formula; space group; theory; hole mass [m_e]
trigonal Cd₂CaSr₃Ba₂Si₄O₁₆; P3m1; ML-DFT (r2SCAN); 4
triclinic Ga₂Ca₄K₂O₇; P1̄; ML-r2SCAN+U; 3
Cs3K3La2F12; P21/m; ML-DFT (r2SCAN); 19
orthorhombic BaSrOSe; Pnma; ML-DFT (r2SCAN); 1.3
Cu(NH3)2Br; C2/c; ML-r2SCAN+rVV10; 2.6
rhombohedral BiLa₃O₆; R3̄; ML-DFT (r2SCAN); 4
monoclinic CH₆AlBr₃N₃; P2₁/c; ML-r2SCAN+rVV10; 6
monoclinic MoCr₃As₃PO₂₂; P2₁; ML-DFT (r2SCAN); 21